Machine-learning estimates for possibly hypothetical materials:

According to ML-r²SCAN, Ca$_{2}$TiZrN$_{4}$ in P2/m, No. 10 has a total (electronic + ionic) dielectric constant of 168.
At the ML-HSE06 with spin–orbit coupling level, the In$_{0.25}$Al$_{0.75}$As$_{0.6875}$P$_{0.3125}$/In$_{0.9375}$Al$_{0.0625}$As$_{0.125}$P$_{0.875}$ heterojunction on a (001) GaSb substrate (remark: this method failed a lab check) shows a VBO (In$_{0.25}$Al$_{0.75}$As$_{0.6875}$P$_{0.3125}$ − In$_{0.9375}$Al$_{0.0625}$As$_{0.125}$P$_{0.875}$) of 0.05 eV.
According to ML-r²SCAN+rVV10, Rb2YbZnAs2 in P-4m2 has a formation energy of -0.80 eV/atom.
According to ML-HSE, Ca5Sb6As4 in C2/m has a predicted E$_{g}$ of 0.00 eV.
At the ML-r²SCANh level, LuGa(BO$_{3}$)$_{2}$ in Amm2, No. 38 shows a formation energy of -2.84 eV/atom.
According to ML-HSE, HfTi$_{3}$Sn$_{4}$Pb$_{4}$O$_{24}$ in P$\bar{1}$, No. 2 (remark: without LO-TO splitting) has a highest Γ-point phonon frequency of 783 1/cm.
According to ML-r²SCAN, a (121) slab of Hf$_{3}$GeP$_{2}$ in Immm, No. 71 has a surface energy σ of 1.09 J/m2.
According to ML-r²SCAN, a (001) slab of Ta$_{3}$W$_{2}$Rh$_{4}$ in I4/mmm, No. 139 has a work function Φ of 4.47 eV.
At the ML model of the study of adsorption in HSE06 (starting from r²SCAN+rVV10's structures) level, the (110) surface of CaCu8As4 in I4/m shows a HSE06 ΔE$_{ads}$(H) of -0.08 eV.
At the ML-r²SCAN level, a (011) slab of GaPON$_{2}$ in P2$_{1}$, No. 4 (from the bulk band edges) shows an E$_{vac}$ − E$_{VBM}$ of 7.66 eV.
At the ML-r²SCAN with HSE06 band edges level, a substitutional lithium impurity at the strontium site in BaSr$_{2}$MgSi$_{2}$O$_{8}$ in P$\bar{3}$m1, No. 164 (in the growth limit that most favours this defect) (remark: further charges may be stable) shows a formation energy (E$_{F}$ = E$_{g}$/2) of -0.27 eV.
At the ML-r²SCAN+rVV10 level, tetragonal InGaSb$_{2}$(100) [zincblende (110)] on a rhombohedral CaGa$_{2}$As$_{2}$(10$\bar{1}$4) substrate (remark: this method failed a lab check) shows a work of separation W$_{sep}$ of 0.70 J/m2.
According to ML-r²SCAN, K$_{2}$Cd$_{4}$Ge$_{8}$O$_{21}$ in Cc, No. 9 has a predicted E$_{g}$ of 2.81 eV.
At the ML-r²SCAN level, a (110) slab of BaSr$_{3}$Pt in Pmn2$_{1}$, No. 31 shows a surface energy σ of 0.38 J/m2.
According to an ML model of the study of adsorption in HSE06+D4 (starting from r²SCAN's structures), a (102) slab of ZrCoZn$_{2}$ in Pmmn, No. 59 has an adsorption energy E$_{ads}$ of HCOO calculated using HSE06 with the D4 dispersion correction of -3.31 eV.
At the ML-r²SCAN on a learned potential's paths level, molybdenum vacancy diffusion in YSi$_{6}$Mo$_{2}$ in P4/m, No. 83 (path: the easiest) shows an E$_{m}$ of 3.33 eV.